# Learned estimates of DFT results for materials that may not exist

Crystal; Symmetry; System; Functional; Remark; Result
Os(0001) on V-ended V2AlC(0001) (211 MAX structure); -; -; ML-r2SCAN+rVV10; this method failed a lab check; separation work 6.4 J m⁻²
AgCdZnAlTe₄; P1̄; neutral tellurium monovacancy (VTe), Te-rich regime; ML-r²SCAN; -; energy of formation 2.6 eV
La₃BeAl₂Ag₃Ir₂; P3m1; -; ML-r²SCAN; -; K_0 81 GPa
RbBiSe2; P-3m1; Rb vacancy; ML-r2SCAN with HSE06 band edges; further charges may be stable; ε(0/−) − E_v 0.1 eV
Mg₃HgO₄; Cmmm; lanthanum on the mercury site (LaHg); ML-HSE; further charges may be stable; ε(+/0) − E_v 2.1 eV
Na₃In₃GeTe₄Se₄; P4̄; -; ML-r2SCAN+rVV10; -; shear modulus μ 7 GPa
RbLaZnS₃; Cmcm; -; ML-HSE; -; high-frequency dielectric constant 4.2
Nb₂Si (013) surface; Fddd; -; an ML model of the study of adsorption in HSE06 (starting from r2SCAN's structures); -; HSE06 adsorption energy of OH -1.9 eV
Li₃BaHoO₄; Pc; -; ML-r²SCAN; -; shear modulus μ 48 GPa
amorphous Sr₀.₇Y₀.₃O₁.₁₅/GaN interface; -; -; ML-r2SCAN with hybrid band edges; "a learned potential made the glass; this method failed a lab check"; conduction band discontinuity (Sr₀.₇Y₀.₃O₁.₁₅ relative to GaN) 1.2 eV
CrSnF₇; C2/c; -; ML-HSE; -; high-frequency dielectric constant 2.3
CaAg4W3O12; Cm; -; ML-r²SCAN; -; predicted band gap 2.3 eV
TmCuTe2; R-3m; interstitial H; an ML model of the study of a defect (r2SCAN+rVV10, against HSE06's band edges); further charges may be stable; mid-gap defect formation energy in the most favourable chemical-potential limit 1.3 eV
amorphous Ta48La27Zr25 oxide; -; -; ML-r2SCAN+rVV10; a learned potential made the glass; Young modulus 98 GPa
InGaAs (In content 87.5%)/GaAsSb (Sb content 31.25%) interface, (001) orientation, at the in-plane lattice constant of In₀.₂₅Ga₀.₇₅As; -; -; ML-HSE06 + spin-orbit coupling; this method failed a lab check; CBO (GaAs₀.₆₈₇₅Sb₀.₃₁₂₅ − In₀.₈₇₅Ga₀.₁₂₅As) 0.6 eV
tetragonal CuInSe₂(101) with a tetragonal SrO₂(001) overlayer; -; -; ML-r2SCAN+rVV10 with HSE06 band edges; -; VBO (SrO₂ − CuInSe₂) -1.0 eV
Tb3Y2AlAg4Ge3; P63mc; -; ML-r²SCAN; -; shear modulus μ 48 GPa
amorphous Sn₂₉As₇₁; -; -; ML-r2SCAN+rVV10; a learned potential made the glass; mass density 5.6 g/cc
Li₆SeO₆; R3̄; -; ML-HSE; -; predicted band gap 4.4 eV
CdMnSnO₄; Imma; -; ML-r2SCAN+U; without LO-TO splitting; highest Γ-point phonon frequency 624 cm⁻¹
amorphous 83SiO₂·10.5Al₂O₃·6.4Ta₂O₅; -; -; an ML model of a learned potential; -; mass density 2.8 g/cc
CaSn₂Sb; P2₁; -; ML-r²SCAN; -; formation enthalpy -0.4 eV/atom
K₂ZnSn; P6₃/mmc; -; ML-r²SCAN; -; formation enthalpy -0.2 eV/atom
FrNiPdF₅; Imma; -; ML-r2SCAN+U; -; shear modulus μ 20 GPa
La2IrGa10; I4/mmm; -; ML-r²SCAN; -; formation enthalpy -0.6 eV/atom
YTiTaO₆; Cm; -; ML-r²SCAN; -; orientation-averaged linear expansion coefficient α(300 K) 6 ppm/°C
amorphous 67.5SiO₂·22.7Al₂O₃·9.8SrO; -; -; ML-r²SCAN; a learned potential made the glass; E_form -3.0 eV/atom
interface between Tc₃Sr and amorphous ZrO₂; -; -; ML-r²SCAN; "a learned potential made the glass; this method failed a lab check"; EWF 3.5 eV
ZrH (100) surface; Fm3̄m; -; ML-r²SCAN; -; surface formation energy 1.5 J m⁻²
interface between Tc₃Ni and amorphous Al₂O₃; -; -; ML-r²SCAN; a learned potential made the glass; unrelaxed interfacial separation energy per unit area 1.9 J m⁻²
MnSb2Se4; I4/m; -; ML-r2SCAN+rVV10; -; shear modulus μ 11 GPa
Ho₃Ru₂Cu₉; Cmmm; neutral copper monovacancy (VCu), Cu-rich regime; ML-r²SCAN; -; energy of formation 0.9 eV